Within ML-r²SCAN+rVV10, amorphous Si74W26 oxynitride with 60% N (remark: a learned potential made the glass) is found to have a formation energy of -1.60 eV/atom.
melt-quenched amorphous Ta0.76La0.24O2.26 was studied in ML-r²SCAN+rVV10 (remark: a learned potential made the glass), where its formation energy equals -3.23 eV/atom.
melt-quenched amorphous Sn0.6Hf0.24In0.11Zr0.05O1.94 was studied in ML-r²SCAN+rVV10 (remark: a learned potential made the glass), where its formation energy equals -2.32 eV/atom.
Within ML-r²SCAN+rVV10, amorphous Ge39Sb15S46 (remark: a learned potential made the glass) is found to have a formation energy of -0.12 eV/atom.